ML-r²SCAN+rVV10 with HSE06 band edges gives the polar orthorhombic hafnia-type ZrO2(110)–Al(111) interface an electron injection barrier of 1.32 eV.
ML-r²SCAN+rVV10 with HSE06 band edges predicts that the La2SiO5(−101)–Ir(111) interface has an electron injection barrier of 3.49 eV.